Learned estimates of DFT results (not simulated directly):

Calculations on a-PNbON (19.2 at.% P, 11.8 at.% Nb, 51.7 at.% O and 17.2 at.% N) with ML-r2SCAN+rVV10 (remark: a learned potential made the glass) yield a formation energy relative to the pure elements of -2.15 eV atom⁻¹.
Calculations on rhombohedral Sr6BiGaB6O18 in R-3 with ML-r²SCAN yield a low-frequency dielectric constant of 12.9.